ML-r²SCAN+rVV10 with HSE06 band edges predicts that a film of rhombohedral B6P (10-11) on antiferroelectric PbZrO3 (100) has a valence offset (film less substrate) of -0.4 eV. ML-DFT-r2SCAN gives Zr3SiC2 [P63/mmc, hexagonal] a mean linear thermal expansion at 300 K of 7 ppm/K. ML-DFT-r2SCAN gives Ni2B on CdS(10-10) an interface energy of 1.5 J/m². ML-DFT-r2SCAN gives largely disordered Lu3W on top of a-HfSiO4 (remark: a learned potential made the glass) a unrelaxed work of separation of 3.8 J/m². ML-r²SCAN with HSE06's shift predicts that amorphous Zr0.59Hf0.31Ba0.1Ox (remark: a learned potential made the glass; this method failed a lab check) has a predicted Tauc gap of 5.2 eV. ML-r²SCAN+U predicts that the (311) surface of Ag3Co2F7 [C2] (from the bulk band edges) has an ionization potential of 6.4 eV. ML-DFT-r2SCAN gives SrCaYNpO6 [Pc] (at 300 K) an isotopically pure lattice thermal conductivity of 2.7 W/(m K). ML-r²SCAN+rVV10 predicts that face-centered cubic Pt (100) grown on α-B6O (10-11) (remark: this method failed a lab check) has a work of separation of 4.1 J/m². ML-DFT-r2SCAN gives a neutral vacant zinc site (VZn) in Y3Zn2GaNi2Rh4 [F-43m, cubic] (Zn-rich conditions) a formation energy of 1.6 eV. ML-DFT-r2SCAN predicts that crystalline TiNiN2 on top of a-Al2O3, with 4.5 O/nm² at the interface (remark: a learned potential made the glass; this method failed a lab check) has an effective work function of 5.3 eV. an ML model of the study of adsorption in HSE06+D4 (starting from r²SCAN's structures) gives the (11-22) surface of Zr5GaSn3 [P63/mcm] an adsorption energy of H by HSE06+D4 of -1.3 eV. ML-HSE06 + spin-orbit coupling gives the CdSe/GaAsSb (62.5% Sb) heterojunction, (001) orientation, at the in-plane lattice constant of GaAs (remark: this method failed a lab check) an electron barrier from the first layer into the second of 0.8 eV. ML-r²SCAN+rVV10 predicts that amorphous P0.63Bi0.37Ox (remark: a learned potential made the glass) has a density of 5.1 g/cm³. ML-DFT-r2SCAN predicts that RbCoZrS3 [P21/m, monoclinic] has a static dielectric constant of 15. ML-r²SCAN+rVV10 gives Rb3ThPu2S6 [C2/m] a plasma frequency of 0.6 eV. ML-r²SCAN+rVV10 predicts that Cs2Rb3InBr6 [C2/m, monoclinic] has a formation energy of -1.8 eV per atom.